Approximate values from a learned model for real and hypothetical materials.

crystal & space group & theory & free-carrier plasma frequency [eV] \\
\hline
CaPdAuSi2 & I-4m2 & ML-r²SCAN & 5.58 \\